{"formula": "Mg₃TeS₂", "sg": "No. 9", "case": "calculated at 300 K", "xc": "ML-r2SCAN", "lattice thermal conductivity in 100 nm grains [W/(m K)]": 4.1}
{"formula": "bcc Na(110)/orthorhombic K₂PtS₂(001) Schottky contact", "xc": "ML-r2SCAN+rVV10 with HSE06 band edges", "remark": "this method failed a lab check", "hole barrier [eV]": 1.9}
{"formula": "cubic ScAuSn(110)/cubic SrTe(100)", "xc": "ML-r2SCAN+rVV10 with HSE06 band edges", "conduction offset (film less substrate) [eV]": -0.3}
{"formula": "strontium holmium aluminum sulfide (Sr₂HoAlS₅)", "sg": "No. 36", "xc": "ML-r2SCAN with spin–orbit coupling", "valence spin splitting [meV]": 0.0}